{"compound": "monoclinic LuCe2Rb3S6", "space_group": "C2/m", "method": "ML-HSE06", "estimated least direct gap [eV]": 2.99}